# Values estimated by a neural network (not first-principles results)

When trigonal PdIr2Fe (P3m1) is calculated with ML-r2SCAN, the formation energy is -0.02 eV per atom.